Approximate values: calculated results with some random noise added.

The predicted segregation energy normalised per defect for the Mo Σ13(510) GB with substitutional C at the small-volume site, using approximate r²SCAN (Ansatz, on a learned potential's structure, coarse mesh), is -1.26 eV.
When the Σ11(113) Ir GB co-doped with H (interstitial positions 1 and 2), O (large-volume substitutional site) and Si (small-volume substitutional site) in a 2-fold cell is treated with approximate DFT-r2SCAN, the segregation energy normalised per defect is about -0.73 eV.
Approximate r²SCAN (Ansatz, on a learned potential's structure, mesh ang: 24, spin orbit: True) | the Si-doped W Σ3(112) GB (substitution at the compact site) | segregation energy normalised per defect | about -0.20 eV
The segregation energy normalised per defect that approximate LDA (VASP, on a learned potential's structure, mesh ang: 32) assigns to the P-decorated Σ3(111) GB in Rh (interstitial position 1) is -0.1 eV.
Within approximate r²SCAN (Ansatz, on a learned potential's structure, grain ang: 16, mesh ang: 32), the segregation energy normalised per defect for the O-decorated (20-23) grain boundary of Ru (interstitial site no. 3) comes to about -0.97 eV.
For a (10-13) grain boundary in Ru with C in hole 1 and O in hole 2, the segregation energy normalised per defect at the approximate r²SCAN (VASP, on a learned potential's structure, cutoff ev: 450, mesh ang: 32, semicore: True) level of theory is about -0.44 eV.
Note that the approximate r²SCAN (Ansatz, mesh ang: 45) segregation energy normalised per defect for a Σ9(114) grain boundary in Co, second form, with C in hole 1 and C in hole 3 is -1.0 eV.
As for Cu Σ9(221) GB + C_i (site 1) + O_Cu (loose site) + S_Cu (tight site), the segregation energy normalised per defect with approximate r²SCAN (VASP, on a learned potential's structure, cutoff ev: 450, mesh ang: 32) comes out at about -1.11 eV.
Checked the approximate r²SCAN (Ansatz, relaxing) segregation energy normalised per defect for the O-decorated (10-15) grain boundary of Ru (interstitial site no. 1) and got -2.32 eV.
The approximate r²SCAN (Ansatz, relaxing) result for the segregation energy normalised per defect of a vacancy-containing Ru (10-13) grain boundary (large-volume Ru site vacant) is -0.13 eV.
In approximate r²SCAN (Ansatz, on a learned potential's structure, mesh ang: 32), the segregation energy normalised per defect associated with the H-substituted Ir Σ27(115) grain boundary (structure II, tight site) is about -0.83 eV.
At the approximate r²SCAN (Ansatz, on a learned potential's structure, mesh ang: 32) level, the segregation energy normalised per defect for a Σ5(210) GB in Mo with C substituted at the compressed site is about -2.73 eV.
With the approximate HSE06 (Ansatz, on a learned potential's structure, mesh ang: 24) functional, the segregation energy normalised per defect for the W Σ9(114) GB (model 2) with one interstitial Cl atom at position 2 and one substitutional Cl atom at the large-volume site works out to about -3.10 eV.
